Within ML-r²SCAN, K4PtO4 (space group C2/m, monoclinic) is found to have an effective mass of a hole (m*h) of 14.1 m_0.
CaCl4·5H2O (space group C2/c) was studied in ML-r2SCAN+rVV10, where its effective mass of a hole (m*h) equals 6.5 m_0.
RaLu2F8 (space group C2/m, monoclinic) was studied in ML-r²SCAN, where its effective mass of a hole (m*h) equals 7.8 m_0.
Ac3AuO6 (space group P2/m) was studied in ML-r²SCAN, where its effective mass of a hole (m*h) equals 2.14 m_0.